Machine-learning estimates for known or invented materials (not calculations):

At the ML-r2SCAN+rVV10 level, MgCaZn2Te4 in I-42m shows a mean linear thermal expansion at 300 K of 6 ppm/K.
At the ML-r2SCAN, quasi-harmonic to first order level, CuCo3 in Pm-3m shows a mean linear thermal expansion at 300 K by r2SCAN of 12 10⁻⁶/K.
At the ML-r2SCAN, quasi-harmonic to first order level, ordered AlTiTa0.625Nb0.375O6 in Cm shows a mean linear thermal expansion at 300 K by r2SCAN of 4 10⁻⁶/K.
At the ML-r²SCAN level, Ba2As2TeO9 in P-1 shows a mean linear thermal expansion at 300 K of 12 ppm/K.
At the ML-r2SCAN+rVV10 level, Na2Mg2AsP in P4mm shows a mean linear thermal expansion at 300 K of 21 ppm/K.
At the ML-r2SCAN, quasi-harmonic to first order level, Hf3Si2Sn3O16 in P1 shows a mean linear thermal expansion at 300 K by r2SCAN of 4 10⁻⁶/K.
At the ML-r2SCAN, quasi-harmonic to first order level, ordered K0.5Na0.5ScTl2F6 in C2/m shows a mean linear thermal expansion at 300 K by r2SCAN of 26 10⁻⁶/K.
At the ML-r²SCAN level, AgGa in Pnma shows a mean linear thermal expansion at 300 K of 22 ppm/K.
According to ML-r2SCAN, quasi-harmonic to first order, Y3AgTe5 in Cmcm has a mean linear thermal expansion at 300 K by r2SCAN of 14 10⁻⁶/K.
According to ML-r2SCAN, quasi-harmonic to first order, Mn3Sb in Pm-3n has a mean linear thermal expansion at 300 K by r2SCAN of 21 10⁻⁶/K.
At the ML-r²SCAN level, AgNi4Sb12 in Cmce shows a mean linear thermal expansion at 300 K of 14 ppm/K.
According to ML-r2SCAN+rVV10, Ba2BiSb2 in P4/mbm has a mean linear thermal expansion at 300 K of 18 ppm/K.
At the ML-r2SCAN, quasi-harmonic to first order level, Sc5N4 in R-3m shows a mean linear thermal expansion at 300 K by r2SCAN of 7 10⁻⁶/K.
According to ML-r2SCAN, quasi-harmonic to first order, Sm4PdO7 in Pcca has a mean linear thermal expansion at 300 K by r2SCAN of 9 10⁻⁶/K.
At the ML-r2SCAN+U level, FeTiSbO6 in P-31c shows a mean linear thermal expansion at 300 K of 7 ppm/K.
According to ML-r2SCAN, quasi-harmonic to first order, Mg4Ta6O19 in I23 has a mean linear thermal expansion at 300 K by r2SCAN of 6 10⁻⁶/K.
At the ML-r2SCAN, quasi-harmonic to first order level, Mg3Be4PN6 in P-1 shows a mean linear thermal expansion at 300 K by r2SCAN of 8 10⁻⁶/K.
According to ML-r2SCAN+U, LiRhSiO4 in Pnma has a mean linear thermal expansion at 300 K of 9 ppm/K.
According to ML-r2SCAN, quasi-harmonic to first order, CaSb2 in P21/m has a mean linear thermal expansion at 300 K by r2SCAN of 18 10⁻⁶/K.
According to ML-r2SCAN, quasi-harmonic to first order, Mo4GaMgC2 in P-6m2 has a mean linear thermal expansion at 300 K by r2SCAN of 8 10⁻⁶/K.
According to ML-r2SCAN, quasi-harmonic to first order, Li3Pd2Al13 in P-6m2 has a mean linear thermal expansion at 300 K by r2SCAN of 16 10⁻⁶/K.
At the ML-r²SCAN level, CoGaB in C2/c shows a mean linear thermal expansion at 300 K of 10 ppm/K.
At the ML-r2SCAN, quasi-harmonic to first order level, SrHf2O5 in P1 shows a mean linear thermal expansion at 300 K by r2SCAN of 8 10⁻⁶/K.
At the ML-r2SCAN, quasi-harmonic to first order level, ordered Ge0.25Si0.75C in P212121 shows a mean linear thermal expansion at 300 K by r2SCAN of 2 10⁻⁶/K.